scandium pyrogermanate (Sc$_{2}$Ge$_{2}$O$_{7}$) in #12 | ML-PBE0 | electronic permittivity 3.31
InAsS3 in Cmc21 | ML-r2SCAN | electronic permittivity by r2SCAN 9.5
HgBeTe2 in Cm | ML-HSE06 | electronic permittivity 8.8
KLiSrO$_{3}$·3H$_{2}$O in #159 | ML-r2SCAN | electronic permittivity 2.36
Sb7BrN8O10 in P-1 | ML-HSE06 | electronic permittivity 4.07
Ca3Br2Cl4 in Cmme | ML-r2SCAN and r2SCAN+rVV10 | electronic permittivity 2.98
GaMoO$_{4}$ in #14 | ML-HSE06 | electronic permittivity 5.98
AgMgFeF$_{6}$ in #163 | ML-HSE06 | electronic permittivity 2.32